A fitted model's guesses for materials that may not exist (not first-principles results).

Q: What does ML-r2SCAN meta-GGA give for orthorhombic GaPt2Ge2 [#38]?
A: The plasma energy is 5.0 eV.

Task: estimate the ML-r²SCAN+rVV10 result for a neutral Cu vacancy in Cu3PdO6 [P2/m] (Cu-rich).
Answer: E_form 3.3 eV

Task: estimate the ML-r2SCAN meta-GGA result for tetragonal SnAu3Pt4 [#123].
Answer: enthalpy of formation -0.1 eV per atom

Task: estimate the ML-r²SCAN+rVV10 result for glassy Al0.52Hf0.32Si0.16OxNy (N/(N+O) = 0.3) (remark: a learned potential made the glass).
Answer: ρ 5.6 g/cm^3

Q: What does ML-HSE06 hybrid DFT give for monoclinic K3Se2H [#14]?
A: The estimated band gap E_g is 2.7 eV.

Q: What does ML-r2SCAN meta-GGA give for Ca2Al3Sn3PIr6 [P4/nmm]?
A: The plasma energy is 3.5 eV.

Task: estimate the ML-r²SCAN with HSE06 band edges result for the H_i defect in gurimite (barium orthovanadate) (remark: further charges may be stable).
Answer: acceptor ionization energy (-1/0) 4.7 eV

Task: estimate the ML-r2SCAN meta-GGA result for monoclinic Cd2La8Te3S9O2 [#5].
Answer: effective mass of a hole (m*_h) 1.1 m_e

Q: What does ML-r2SCAN meta-GGA give for the (100) orthorhombic InCu6Mg surface [#38]?
A: The work function Φ is 4.4 eV.

Task: estimate the ML-r2SCAN meta-GGA result for orthorhombic Ga2MgGeN4 [#62].
Answer: modulus of rigidity (G) 97 GPa

Q: What does ML-r²SCAN+U give for the (211) cubic Co3Cu4YO12 surface [#204] (from the bulk band edges)?
A: The ionization potential (IP) is 6.5 eV.

Task: estimate the ML-r2SCAN meta-GGA result for the a-SiO2/a-HfO2 interface with Dy–Ta oxide interlayer (cation ratio 75:25) (remark: a learned potential made the glass; this method failed a lab check; the HfO2 is largely crystalline).
Answer: ΔV_th -0.27 V

Q: What does ML-r2SCAN meta-GGA give for monoclinic PdCuLi2O4 [#10]?
A: The effective mass of a hole (m*_h) is 2.8 m_e.

Task: estimate the ML-r²SCAN with HSE06's shift result for Se0.57Al0.38Sb0.05 glass (remark: a learned potential made the glass; this method failed a lab check).
Answer: estimated optical gap E_opt from Tauc extrapolation 2.2 eV

Q: What does ML-r²SCAN+rVV10 give for monolayer SnSe2 contacted by W(110)?
A: The unrelaxed interfacial cleavage energy is 6.3 J/m².

Task: estimate the ML-r2SCAN meta-GGA result for CaMg4S5 [F222] (remark: without LO-TO splitting).
Answer: highest phonon wavenumber at q = 0 (without LO–TO splitting) 373 cm^-1